Estimated by a model fitted to DFT

When I41md TaAs(001) on Pnma Sr3SiO(100) is calculated with estimated r2SCAN+rVV10 (remark: this method failed a lab check: work of separation), the work of separation is 1.5 J/m². We ran estimated r2SCAN+rVV10 on the PrMg2 (100)/HfPdSn (110) interface (remark: this method failed a lab check: work of separation) and found that its work of separation is 2.4 J/m².